Machine-learning estimates, not calculations

ML-predicted r²SCAN+rVV10 run on orthorhombic ZnAs(010)/antiferroelectric PbZrO3(011) finished: work of separation per unit area = 0.92 J/m2
ML-predicted r²SCAN+rVV10 run on Im-3m Na(100) on I4/mmm TiH2(101) finished: work of separation per unit area = 0.71 J/m2
ML-predicted r²SCAN+rVV10 run on hexagonal NbB2(0001)/hexagonal Hf5Si3(0001) finished: work of separation per unit area = 5.01 J/m2
ML-predicted r²SCAN+rVV10 run on F-43m SiC(110) on F-43m InSb(110) finished: work of separation per unit area = 1.2 J/m2
ML-predicted r²SCAN+rVV10 run on B2 NdHg(100)/cubic TaC(100) finished: work of separation per unit area = 2.08 J/m2
ML-predicted r²SCAN+rVV10 run on hexagonal La(0001)/marcasite-type NiSb2(101) finished: work of separation per unit area = 2.53 J/m2
ML-predicted r²SCAN+rVV10 run on Co(0001) on MoB2(10−14) (remark: this method has passed no lab check, and failed one on pairs that react) finished: interface separation energy = 3.96 J/m2
ML-predicted r²SCAN+rVV10 run on cubic Ir(110)/monoclinic Zn3Mo2O9(001) (remark: this method failed a lab check: work of separation) finished: work of separation per unit area = 1.63 J/m2
ML-predicted r²SCAN+rVV10 run on spinel MgSc2S4(100)/orthorhombic ZnAs(100) finished: work of separation per unit area = 1.14 J/m2
ML-predicted r²SCAN+rVV10 run on orthorhombic ZrSi(010)/hexagonal Pd2Ge(11-21) finished: work of separation per unit area = 2.45 J/m2
ML-predicted r²SCAN+rVV10 run on Fm-3m Ir(110) on Fm-3m PtIn2(110) finished: work of separation per unit area = 3.62 J/m2
ML-predicted r²SCAN+rVV10 run on Fm-3m Cu(111) on Fdd2 Sr3As4(010) (remark: this method failed a lab check: work of separation) finished: work of separation per unit area = 1.26 J/m2
ML-predicted r²SCAN+rVV10 run on Fd-3m PrPt2(100) on I-42m Ag2ZnSnS4(001) (remark: this method failed a lab check: work of separation) finished: work of separation per unit area = 2.24 J/m2
ML-predicted r²SCAN+rVV10 run on trigonal SiTe2(10-10)/SiO2(100) [P4_12_12] (remark: this method failed a lab check: work of separation) finished: work of separation per unit area = 1.86 J/m2
ML-predicted r²SCAN+rVV10 run on cubic Na2Se(111)/cubic InAs(111)A finished: work of separation per unit area = 0.53 J/m2
ML-predicted r²SCAN+rVV10 run on P63/mcm Zr5Si3(10-10) on P-3m1 Tm2O2S(0001) (remark: this method failed a lab check: work of separation) finished: work of separation per unit area = 2.41 J/m2
ML-predicted r²SCAN+rVV10 run on Pm-3m ZrIr3(111) on Fd-3m MgCu2(111) finished: work of separation per unit area = 4.02 J/m2
ML-predicted r²SCAN+rVV10 run on P63/mmc Ti3SiC2(0001) on Fm-3m CoSi2(110) finished: work of separation per unit area = 4.82 J/m2
ML-predicted r²SCAN+rVV10 run on γ-Ni(100)/cubic RhSi(100) finished: work of separation per unit area = 4.6 J/m2
ML-predicted r²SCAN+rVV10 run on Fm-3m Pd(111) on Fm-3m LaH2(110) finished: work of separation per unit area = 3.06 J/m2
ML-predicted r²SCAN+rVV10 run on orthorhombic HfSi2(010)/orthorhombic Cr3C2(001) finished: work of separation per unit area = 4.17 J/m2
ML-predicted r²SCAN+rVV10 run on P63/mmc Ru(10-10) on I4/mcm Ta2B(211) finished: work of separation per unit area = 5.98 J/m2
ML-predicted r²SCAN+rVV10 run on monoclinic Ga2O3(100)/orthorhombic Sr2Nb2O7(010) finished: work of separation per unit area = 0.81 J/m2
ML-predicted r²SCAN+rVV10 run on tetragonal BiOCl(001)/orthorhombic CaZrO3(001) finished: work of separation per unit area = 0.47 J/m2